Estimated by a model fitted to DFT

4H-SiC, 1NN complex of an extra O atom between lattice sites with Cl substituting for Si
functional: estimated HSE06
remark: shallow levels aren't counted
thermodynamic 0/-1 level above the valence band: 2.72 eV

HfZrO4 [Pc], Si_Zr-Sr_Hf complex, an ordered alloy
functional: surrogate HSE06
remark: shallow levels aren't counted
transition level for 0/-2 relative to the VBM: 1.57 eV